formula, symmetry, method, remark, result
Cr3Te3O, Cm, ML-hybrid DFT (HSE06), -, estimated band gap 0.00 eV
crystalline Sn3Cr/amorphous HfO2 interface, -, ML-DFT (r2SCAN), a learned potential made the glass, unrelaxed work of separation 0.68 J/m²
Ge3TeSe2, P21/m, ML-r²SCAN+rVV10, -, bulk modulus 28.9 GPa
TaRhTe2, P2_1/c, ML-r²SCAN+rVV10, -, plasma frequency 0.93 eV
"P6_3/mmc MnTe (10-10)/I-42d CuGaS2 (110) interface, lattice match 2", -, ML-r²SCAN+rVV10 with HSE06 band edges, -, valence offset (film less substrate) 0.45 eV
FrCs3Sr4P4O16, Pc, ML-DFT (r2SCAN), -, hole mass 19.9 m_e
bilayer KGeSO3F3, -, ML-r²SCAN+rVV10, this method failed a lab check, work of separation 0.253 J/m²
Cd2GdNbO6(10-1) slab, Pc, ML-DFT (r2SCAN), -, surface energy 1.16 J/m²